Machine-learning estimates, not calculations

{"compound": "R-3c IrF3(01-12) on Pnma LaBO3(101)", "method": "ML-r2SCAN+rVV10", "ideal work of separation (W_sep) [J m⁻²]": 1.6}
{"compound": "Pm3̄m ScRh₃(110)/P3̄m1 ZrTe₂(0001)", "method": "ML-r2SCAN+rVV10", "ideal work of separation (W_sep) [J m⁻²]": 1.9}
{"compound": "Pm-3n V3Sb(111) on Im-3m Na(111)", "method": "ML-r2SCAN+rVV10", "ideal work of separation (W_sep) [J m⁻²]": 1.2}
{"compound": "Pbcn FeAl₃Si₂(001)/I4̄2d AgGaS₂(101)", "method": "ML-r2SCAN+rVV10", "remark": "this method failed a lab check: work of separation", "ideal work of separation (W_sep) [J m⁻²]": 1.8}